Estimated by a model fitted to DFT

When R-3m MoB2(10-14) on Pnma YCuS2(100) is calculated with ML-predicted r2SCAN+rVV10 (remark: this method failed a lab check: work of separation), the separation work is 1.4 J/m².
When Fd-3m YPt2 (110) with a Fm-3m ZrB12 (100) overlayer is calculated with ML-predicted r2SCAN+rVV10, the separation work is 3.4 J/m².
We ran ML-predicted r2SCAN+rVV10 on P63mc MoN(10-10) on Pnma LaAsTe(001) (remark: this method failed a lab check: work of separation) and found that its separation work is 1.3 J/m².
We ran ML-predicted r2SCAN+rVV10 on P6_3/mcm Zr5Al3C (10-11) with a Fm-3m Ca (111) overlayer and found that its separation work is 1.9 J/m².
When Pa-3 FeS2 (100) with an I4_1/a BaWO4 (001) overlayer is calculated with ML-predicted r2SCAN+rVV10, the separation work is 1.2 J/m².
We ran ML-predicted r2SCAN+rVV10 on F-43m InP (110) with a P2_1/c As2Se3 (010) overlayer and found that its separation work is 0.4 J/m².
When P63/mmc Ru(0001) on Pbam Y4C5(010) is calculated with ML-predicted r2SCAN+rVV10, the separation work is 3.7 J/m².
We ran ML-predicted r2SCAN+rVV10 on F-43m SiC (111)A with an I-42m Cu2ZnSiTe4 (103) overlayer and found that its separation work is 1.9 J/m².
When I4_1/a BaWO4 (001) with an I4/mmm Sr2ZnN2 (001) overlayer is calculated with ML-predicted r2SCAN+rVV10, the separation work is 0.8 J/m².
When a film of CoAl (110) on LaInO3 (010) is calculated with ML-predicted r2SCAN+rVV10 (remark: this method failed a lab check: a work of adhesion's change between two substrates), the ideal work of separation (W_sep) is 2.4 J/m².
When P4/mmm TaRu(110) on I4/mcm Zr2Si(101) is calculated with ML-predicted r2SCAN+rVV10, the separation work is 4.4 J/m².
When I4/mcm Ta2B(001) on I41/amd Sn(110) is calculated with ML-predicted r2SCAN+rVV10, the separation work is 2.8 J/m².
We ran ML-predicted r2SCAN+rVV10 on Fm-3m SrS(100) on Pm-3m RbCaF3(110) and found that its separation work is 0.5 J/m².
When Fm-3m ThGe (100) with a Pm-3m TbHg (100) overlayer is calculated with ML-predicted r2SCAN+rVV10, the separation work is 2.1 J/m².
We ran ML-predicted r2SCAN+rVV10 on Pnma SrTa2O6 (100) with a Pnma NdRhO3 (100) overlayer and found that its separation work is 2.7 J/m².
When P2_1/c Pd7Se2 (001) with a P2_12_12 Pd7Se4 (010) overlayer is calculated with ML-predicted r2SCAN+rVV10, the separation work is 2.2 J/m².
We ran ML-predicted r2SCAN+rVV10 on Fd-3m LiGa(111) on Pm-3m TbHg(100) and found that its separation work is 1.8 J/m².
When I4/mmm Cs2HgO2 (001) with a P6/mmm BaAg5 (10-10) overlayer is calculated with ML-predicted r2SCAN+rVV10 (remark: this method failed a lab check: work of separation), the separation work is 0.5 J/m².
When I-42d SiO2 (101) with a Fm-3m Al (111) overlayer is calculated with ML-predicted r2SCAN+rVV10 (remark: this method failed a lab check: work of separation), the separation work is 1.9 J/m².
We ran ML-predicted r2SCAN+rVV10 on Fm-3m CoSi2 (111) with a Pm-3n Nb3Au (111) overlayer and found that its separation work is 4.2 J/m².
When P6_322 Ni3N (10-11) with a P6/mmm AlB2 (10-11) overlayer is calculated with ML-predicted r2SCAN+rVV10, the separation work is 4.4 J/m².
We ran ML-predicted r2SCAN+rVV10 on R3m NiS (02-21) with a R-3c Zr3O (0001) overlayer and found that its separation work is 4.1 J/m².
We ran ML-predicted r2SCAN+rVV10 on F-43m InAs (100) with a Pm-3m YZn (111) overlayer (remark: this method failed a lab check: work of separation) and found that its separation work is 2.7 J/m².
We ran ML-predicted r2SCAN+rVV10 on Fdd2 Y3Ge5 (001) with an I4_1/amd YSi2 (001) overlayer and found that its separation work is 2.3 J/m².